Estimates, from a fitted model

Here, SbS2F has an ML-estimated low-frequency dielectric constant of 18.
The ML-estimated band gap energy of Bi1.64Sb0.36Te3 is 0.08 eV.
Hi all, just a reminder that the ML-estimated volume per atom of NaHf3H6Se3I is 17.23 Å³.
Note that the room-temperature ML-estimated thermal conductivity k of ReB3.8Mg0.4 is 41.1 W/m·K.
Input parameters for Pd1.8Mn0.2Ge (P-62m, no. 189): ML-estimated c-axis length = 4.25 Å
Nominal ML-estimated Debye characteristic temperature of AlGa: 447 K
Among its properties, Cd(CP)2 has an ML-estimated linear thermal expansion coefficient of 13.7 10⁻⁶/K.
The ML-estimated thermal conductivity of Bi2Br9K3 has a value of 0.24 W m⁻¹ K⁻¹.